Machine-learning estimates for materials that may not exist (not simulated directly)

Pd5Al2Ge in Pbam
functional: ML-r2SCAN
plasma frequency: 4.20 eV

La8Co3 in R-3
functional: ML-r2SCAN
plasma energy in r2SCAN: 1.86 eV

VCrSb2S8 in C2/m
functional: ML-r2SCAN+rVV10
plasma frequency: 0.98 eV

ZrLiVAg in F-43m
functional: ML-r2SCAN
plasma frequency: 2.57 eV

Zr2Sc3Al4Cu6Au5 in Cmce
functional: ML-r2SCAN
plasma frequency: 2.88 eV

Sc5ZrIn6 in I4mm
functional: ML-r2SCAN
plasma frequency: 3.12 eV

Na2BaO in I4/mmm
functional: ML-r2SCAN
plasma frequency: 3.06 eV

Ta8NiGe2Sb4 in I-42m
functional: ML-r2SCAN
plasma frequency: 2.37 eV

Ba2InTeOsO7 in P3m1
functional: ML-r2SCAN
plasma frequency: 1.03 eV

MnPt6Zn in P21/c
functional: ML-r2SCAN
plasma frequency: 4.07 eV

Y3Mg7Al2CuIr4 in C2/m
functional: ML-r2SCAN
plasma frequency: 3.51 eV

BaPtCuGa in F-43m
functional: ML-r2SCAN
plasma frequency: 5.42 eV

CaFe4Si2 in P42/mnm
functional: ML-r2SCAN
plasma frequency: 3.38 eV

Ca5Nb4Ga10Ir6 in Cmcm
functional: ML-r2SCAN
plasma frequency: 2.18 eV

Ba2GaN in P21/m
functional: ML-r2SCAN+rVV10
plasma frequency: 1.86 eV

Sc10C5Sb4HF in P-3m1
functional: ML-r2SCAN, from the Fermi surface
mean plasma frequency: 3.78 eV